Learned estimates of DFT results (not simulated directly):

ML-r²SCAN with HSE06's shift run on 34.6B2O3-46.2SiO2-19.2Al2O3 glass (mol%) (remark: a learned potential made the glass; this method failed a lab check) finished: estimated Tauc gap = 7.23 eV
ML-r²SCAN with HSE06's shift run on 77HfO2-14.9Nb2O5-8ZrO2 glass (mol%) (remark: a learned potential made the glass; this method failed a lab check) finished: estimated Tauc gap = 4.37 eV
ML-r²SCAN with HSE06's shift run on 66.3TiO2-14.3Al2O3-19.4GeO2 glass (mol%) (remark: a learned potential made the glass; this method failed a lab check) finished: estimated Tauc gap = 4.19 eV
ML-r²SCAN with HSE06's shift run on 70.9Nb2O5-29.1HfO2 glass (mol%) (remark: a learned potential made the glass; this method failed a lab check) finished: estimated Tauc gap = 4.20 eV
ML-r²SCAN with HSE06's shift run on 70.7SiO2-20.7MgO-8.7Al2O3 glass (mol%) (remark: a learned potential made the glass; this method failed a lab check) finished: estimated Tauc gap = 6.44 eV
ML-r²SCAN with HSE06's shift run on amorphous P62Ni26Li12 oxide (remark: a learned potential made the glass; this method failed a lab check) finished: estimated Tauc gap = 5.64 eV
ML-r²SCAN with HSE06's shift run on P11Se35Te54 glass (remark: a learned potential made the glass; this method failed a lab check) finished: estimated Tauc gap = 0.69 eV
ML-r²SCAN with HSE06's shift run on 50.8Ta2O5-15.8Al2O3-26.7ZrO2-6.7BaO glass (mol%) (remark: a learned potential made the glass; this method failed a lab check) finished: estimated Tauc gap = 4.81 eV
ML-r²SCAN with HSE06's shift run on amorphous As51Se22S27 (remark: a learned potential made the glass; this method failed a lab check) finished: estimated Tauc gap = 1.59 eV
ML-r²SCAN with HSE06's shift run on 70HfO2-30GeO2 glass (mol%) (remark: a learned potential made the glass; this method failed a lab check) finished: estimated Tauc gap = 5.26 eV
ML-r²SCAN with HSE06's shift run on amorphous Ti37Ge28La20Nb15 oxide (remark: a learned potential made the glass; this method failed a lab check) finished: estimated Tauc gap = 4.37 eV
ML-r²SCAN with HSE06's shift run on 64.4ZrO2-14.9Nb2O5-20.7TiO2 glass (mol%) (remark: a learned potential made the glass; this method failed a lab check) finished: estimated Tauc gap = 4.28 eV
ML-r²SCAN with HSE06's shift run on As45Ge19Te36 glass (remark: a learned potential made the glass; this method failed a lab check) finished: estimated Tauc gap = 0.67 eV
ML-r²SCAN with HSE06's shift run on amorphous Al67Ta27Li6 oxide (remark: a learned potential made the glass; this method failed a lab check) finished: estimated Tauc gap = 5.05 eV
ML-r²SCAN with HSE06's shift run on Hf0.52Sr0.18Ta0.18Al0.12O1.345N0.336 glass (remark: a learned potential made the glass; this method failed a lab check) finished: estimated Tauc gap = 3.94 eV
ML-r²SCAN with HSE06's shift run on 51.5SiO2-28.7ZrO2-13.2B2O3-6.6Na2O glass (mol%) (remark: a learned potential made the glass; this method failed a lab check) finished: estimated Tauc gap = 5.88 eV